Surrogate-model predictions.

ML-r2SCAN+rVV10 run on ZnAc2Te2S2 (P1) finished: vibrational free energy at 298 K = -45 meV atom⁻¹
ML-r2SCAN meta-GGA run on Cu₄MgGe₂P₁₀ (C2/c) finished: vibrational free energy at 298 K = 9 meV atom⁻¹
ML-r2SCAN+rVV10 run on GaB₄Sb₅ (Imm2) finished: vibrational free energy at 298 K = 24 meV atom⁻¹
ML-r2SCAN meta-GGA run on Cu₃Sc₉Zr₉Hf₃O₄ (P1̄) finished: vibrational free energy at 298 K = -11 meV atom⁻¹
ML-r2SCAN meta-GGA run on M'-type TaErO₄ finished: vibrational free energy at 298 K = 39 meV atom⁻¹
ML-r2SCAN meta-GGA run on Nd2MgSnO6 (P21/c) finished: vibrational free energy at 298 K = 33 meV atom⁻¹
ML-r2SCAN meta-GGA run on Ni₂Zn₂MgLi₂ (P4̄) finished: vibrational free energy at 298 K = -1 meV atom⁻¹
ML-r2SCAN meta-GGA run on Ti₈Ga₂Sb₂W₅ (C2) finished: vibrational free energy at 298 K = -14 meV atom⁻¹
ML-r2SCAN meta-GGA run on Pd₂Ir₂Hg₃Mg₂ (P3̄m1) finished: vibrational free energy at 298 K = -48 meV atom⁻¹
ML-r2SCAN+rVV10 run on CaSr₂Te₃ (P3̄m1) finished: vibrational free energy at 298 K = -55 meV atom⁻¹
ML-r2SCAN+rVV10 run on AlBi₃Se₆ (R3m) finished: vibrational free energy at 298 K = -52 meV atom⁻¹
ML-r2SCAN+U run on InCr₂Al₂B₃O₁₂ (P1̄) finished: vibrational free energy at 298 K = 88 meV atom⁻¹
ML-r2SCAN+rVV10 run on ordered AgGa₀.₅Al₀.₅Se₂ (I4̄) finished: vibrational free energy at 298 K = -39 meV atom⁻¹
ML-r2SCAN meta-GGA run on CaBaSiS₃F₂ (P2₁/c) finished: vibrational free energy at 298 K = 2 meV atom⁻¹
ML-r2SCAN meta-GGA run on CsUO₁₁V₃ (R3̄c) finished: vibrational free energy at 298 K = 29 meV atom⁻¹
ML-r2SCAN meta-GGA run on Rh₄Mn₃ (R3̄) finished: vibrational free energy at 298 K = -17 meV atom⁻¹
ML-r2SCAN meta-GGA run on Mg6Zn9N10 (Imm2) finished: vibrational free energy at 298 K = 34 meV atom⁻¹
ML-r2SCAN+U run on V₃InO₈ (Cm) finished: vibrational free energy at 298 K = 45 meV atom⁻¹
ML-r2SCAN meta-GGA run on Pr₄Na₅Si₄O₁₆F (I4̄) finished: vibrational free energy at 298 K = 39 meV atom⁻¹
ML-r2SCAN meta-GGA run on RbNbO3 (P-1) finished: vibrational free energy at 298 K = 18 meV atom⁻¹
ML-r2SCAN meta-GGA run on Ca3AlC2 (P63/mmc) finished: vibrational free energy at 298 K = 17 meV atom⁻¹
ML-r2SCAN meta-GGA run on Tm₂O₂CN₂ (C2/m) finished: vibrational free energy at 298 K = 59 meV atom⁻¹
ML-r2SCAN+U run on La3Sc2CoMo3O18 (P-1) finished: vibrational free energy at 298 K = 37 meV atom⁻¹
ML-r2SCAN meta-GGA run on Zn₂Ni₅Ti (I4/mmm) finished: vibrational free energy at 298 K = -6 meV atom⁻¹
ML-r2SCAN meta-GGA run on Sn₂Nb₂Ti₂HfB₈ (P4mm) finished: vibrational free energy at 298 K = 54 meV atom⁻¹
ML-r2SCAN+rVV10 run on Ta₃Br₈ (P3̄m1) finished: vibrational free energy at 298 K = -33 meV atom⁻¹
ML-r2SCAN+rVV10 run on SrSe (Fm3̄m) finished: vibrational free energy at 298 K = -44 meV atom⁻¹
ML-r2SCAN+rVV10 run on GaK₂As₂ (P2₁/c) finished: vibrational free energy at 298 K = -46 meV atom⁻¹
ML-r2SCAN meta-GGA run on CrKP₂S₇ (C2) finished: vibrational free energy at 298 K = 3 meV atom⁻¹
ML-r2SCAN+U run on SnSc₂MnO₆ (P1) finished: vibrational free energy at 298 K = 42 meV atom⁻¹
ML-r2SCAN+U run on Ca2CrF6 (P21/c) finished: vibrational free energy at 298 K = 11 meV atom⁻¹
ML-r2SCAN meta-GGA run on InCa₄Ge₄ (C2/c) finished: vibrational free energy at 298 K = -33 meV atom⁻¹